| Crystal | Space group | Case | Theory | Remark | Result |
|---|---|---|---|---|---|
| Mg2Ge | Fm-3m | Li on Mg's site | ML-r2SCAN with HSE06 band edges | further charges may be stable | transition level above valence band (+1/0) 0.01 eV |
| single-layer SnS on a Mo(110) electrode | - | - | ML-r2SCAN+rVV10 | - | unrelaxed work of separation 3.93 J/m² |